Within ML-r²SCAN+rVV10, amorphous Ta25.6Sr3.7Ba1.5O69.2 (remark: a learned potential made the glass) is found to have a Young's modulus E of 82 GPa. amorphous Hf35.2Al2.3Mg1.6O31.7N29.2 was studied in ML-r²SCAN+rVV10 (remark: a learned potential made the glass), where its Young's modulus E equals 165 GPa. Within ML-r²SCAN, amorphous tantalum-yttrium-nitrogen (76 at.% Ta, 10 at.% Y and 14 at.% N) (remark: a learned potential made the glass; the modulus is about 15% above a fully relaxed glass's) is found to have a Young's modulus E of 141 GPa. amorphous Ba27.5Si17.6O39.6N15.4 was studied in ML-r²SCAN+rVV10 (remark: a learned potential made the glass), where its Young's modulus E equals 55 GPa. Within ML-r²SCAN, amorphous iron-zirconium-boron (89 at.% Fe, 3 at.% Zr and 8 at.% B) (remark: a learned potential made the glass; the modulus is about 15% above a fully relaxed glass's) is found to have a Young's modulus E of 147 GPa. amorphous Si28.3La3.8Al2.8O61.8N3.3 was studied in ML-r²SCAN+rVV10 (remark: a learned potential made the glass), where its Young's modulus E equals 75 GPa. Within ML-r²SCAN+rVV10, amorphous Ag2Se3 (remark: a learned potential made the glass) is found to have a Young's modulus E of 32.8 GPa. amorphous As39Ge30Nb31 was studied in ML-r²SCAN+rVV10 (remark: a learned potential made the glass), where its Young's modulus E equals 84 GPa.